# Surrogate-model predictions (not first-principles results)

ML-DFT-HSE06 predicts that Ca3Ga2Si6Se16S [P1, triclinic] has a predicted bandgap energy of 2.9 eV.
ML-DFT-HSE06 gives Ba3Se2S [P-3m1, trigonal] a predicted bandgap energy of 2.8 eV.
ML-DFT-HSE06 predicts that Ba2La2Cu3Te3 [P4/mmm] has a predicted bandgap energy of 0.0 eV.
ML-DFT-HSE06 predicts that Mn6TiO8 [Fm-3m, cubic] has a predicted bandgap energy of 3.3 eV.